Surrogate-model predictions

When Na(100) [Im-3m]/Ca2Ge(100) [Pnma] is calculated with ML-predicted r²SCAN+rVV10 (remark: this method failed a lab check: work of separation), the work of separation is 0.61 J/m². When F-43m ZnTe(111)B on P-421m BaSe3(100) is calculated with ML-predicted r²SCAN+rVV10, the work of separation is 0.49 J/m². We ran ML-predicted r²SCAN+rVV10 on Nb2Se3(10-1) [P21/m]/AlInAs2(112) [P-4m2] [zincblende (110)] (remark: this method failed a lab check: work of separation) and found that its work of separation is 0.3 J/m². When P4mm BaTiO3(110) on Pm-3m KTaO3(110) is calculated with ML-predicted r²SCAN+rVV10, the work of separation is 2.92 J/m².